Note: every value here is a machine-learned estimate of the named method's result; none was calculated or measured. Some random noise has been added.

This section concerns a film of Ga(010) on corundum-type Al2O3(01-12) with 4.1e14 Al atoms per square centimetre at the interface (remark: this method failed a lab check: a work of adhesion's change between two substrates), whose impurity-modified work of separation in estimated r2SCAN+rVV10 is 1.19 J/m².
If estimated r2SCAN+rVV10 is used for Ce(001) on TaSi2(10-11) (C40 structure) with C at an areal density of 11.7 nm^-2 where the two meet (remark: this method has passed no lab check, and failed one on pairs that react), the resulting work of separation after relaxation is 2.0 J/m².
For the relaxed work of separation (impurity left on the energetically preferred surface) for Au(111) on MoN-ended MoN(11-20) (δ-MoN structure) with Ti at an areal density of 3.6 nm^-2 trapped beneath the film (remark: this method has passed no lab check, and failed one on pairs that react), the estimated r2SCAN+rVV10 value is about 3.05 J/m².
Applied to Ir(111) on Pt-ended PtCoO2(0001) (delafossite structure) with 8.3 atoms/nm² of S trapped beneath the film (remark: this method has passed no lab check, and failed one on pairs that react), estimated r2SCAN+rVV10 gives the relaxed separation work (lower of the values for leaving the impurity on the film or on the substrate) as 2.7 J/m2.
The estimated r2SCAN number for the work of separation of the interface between Ir(111) and wolframite-type MgWO4(010) containing 2.2 N atoms per square nanometre (remark: not checked against measurements) is about 0.2 J/m2.
Property: work of separation; system: a film of Pb(111) on V-ended 211 MAX-type V2AlC(0001) with S at an areal density of 11.8 nm^-2 at the interface (remark: not checked against measurements); estimated r2SCAN value: 0.3 J/m2.
The relaxed film-substrate work of separation that estimated r2SCAN assigns to Pt(111) on rutile-type RuO2(100) with 8.7e14 atoms/cm² of H where the two meet (remark: not checked against measurements) is 1.0 J/m².
Note on K(110) deposited over 4.9e14 atoms/cm² of F on TaN-ended TaN(10-11) (tungsten carbide structure) (remark: this method has passed no lab check, and failed one on pairs that react): relaxed work of separation with estimated r2SCAN+rVV10 is 0.9 J/m².
Estimated r2SCAN+rVV10 puts the relaxed work of separation (impurity left on the energetically preferred surface) for RuAl(110) bonded to CaF2(110) (fluorite structure) with H at a coverage of 0.83 ML in between (remark: this method failed a lab check: a work of adhesion's change between two substrates) at about 0.63 J/m2.
Estimated r2SCAN puts the impurity-modified work of separation for Mg(0001) in contact with bixbyite-type Sc2O3(110) across an interface containing 1/2 ML of F (remark: not checked against measurements) at about 0.9 J/m².
The estimated r2SCAN value of the separation energy per unit area (after relaxation, impurity kept on the side that minimizes the energy) for the Mg(0001)-on-Ti-ended 211 MAX-type Ti2GaC(0001) interface carrying 1.2e15 Mn atoms per square centimetre (remark: not checked against measurements) is about 2.93 J/m².
